# A fitted model's guesses for possibly hypothetical materials (not simulated directly)

[ML-r2SCAN+rVV10 with HSE06 band edges] CaCd₂P₂(0001) (P3̄m1)/CaTa₄O₁₁(112̄0) (P6₃22) junction: conduction band offset E_c(CaCd₂P₂) − E_c(CaTa₄O₁₁) = -0.18 eV
[ML-r2SCAN+rVV10 with HSE06 band edges] F-43m TiPtGe(110) on P42/mmc PtS(101): conduction band offset E_c(TiPtGe) − E_c(PtS) = 0.32 eV
[ML-r2SCAN+rVV10 with HSE06 band edges] MoO₃(100) (Pnma)/IrP₃(110) (Im3̄) junction: conduction band offset E_c(MoO₃) − E_c(IrP₃) = -0.55 eV
[ML-r2SCAN+rVV10 with HSE06 band edges] Ga₂O₃(011̄2) (R3̄c)/GaAs(110) (F4̄3m) junction: conduction band offset E_c(Ga₂O₃) − E_c(GaAs) = -0.13 eV
[ML-r2SCAN+rVV10 with HSE06 band edges] SrZrO₃(010) (Pnma)/GaGeTe(0001) (R3̄m) junction: conduction band offset E_c(SrZrO₃) − E_c(GaGeTe) = 2.72 eV
[ML-r2SCAN+rVV10 with HSE06 band edges] Bi₂SiO₅(100) (Cmc2₁)/Sb₂Te₂Se(0001) (R3̄m) junction: conduction band offset E_c(Bi₂SiO₅) − E_c(Sb₂Te₂Se) = 0.82 eV
[ML-r2SCAN+rVV10 with HSE06 band edges] R-3m RbTbS2(0001) on Pm-3m BaSnO3(100) (remark: 4f levels left out): conduction band offset E_c(RbTbS₂) − E_c(BaSnO₃) = 2.92 eV
[ML-r2SCAN+rVV10 with HSE06 band edges] Fm-3m CaO(100) on Cmcm InPO4(011): conduction band offset E_c(CaO) − E_c(InPO₄) = 2.45 eV
[ML-r2SCAN+rVV10 with HSE06 band edges] Fm-3m SrF2(110) on Pa-3 PtAs2(100): conduction band offset E_c(SrF₂) − E_c(PtAs₂) = 4.39 eV
[ML-r2SCAN+rVV10 with HSE06 band edges] Fm-3m PbS(100) on Immm Rb2PtS2(011): conduction band offset E_c(PbS) − E_c(Rb₂PtS₂) = -1.71 eV
[ML-r2SCAN+rVV10 with HSE06 band edges] Fm-3m ThO2(110) on Pnma Sr2Sn(001): conduction band offset E_c(ThO₂) − E_c(Sr₂Sn) = 0.88 eV
[ML-r2SCAN+rVV10 with HSE06 band edges] SrSe(100) (Fm3̄m)/GeO₂(101̄1) (P3₁21) junction: conduction band offset E_c(SrSe) − E_c(GeO₂) = 0.37 eV